{"compound": "MgAu2HfO4", "space_group": "C2/c", "method": "ML-r²SCAN", "high-frequency dielectric constant": 5.95}
{"compound": "Na₃Li₃Y₁₂Ga₁₄Ag₃Pt₂₉", "space_group": "C2/m", "method": "ML-r²SCAN", "shear modulus G [GPa]": 42.6}